A fitted model's guesses for known or invented materials.

Q: What does ML-r2SCAN give for MgAu$_{2}$CuBa in I$\bar{4}$m2?
A: The interband ε$_{2}$ at 0.75 eV is 43.9.

Task: estimate the ML-r2SCAN+rVV10 result for NaKTe in Pnma (at 300 K).
Answer: lattice thermal conductivity at a grain size of 100 nm 1.11 W/m·K

Task: estimate the ML-r2SCAN result for ZnSnY$_{4}$ in P2$_{1}$/m.
Answer: D(E$_{F}$) 0.574 per eV per atom

Task: estimate the ML-r2SCAN result for Fe3AlSn2 in P6/mmm.
Answer: hyperbolic window width 0.000 eV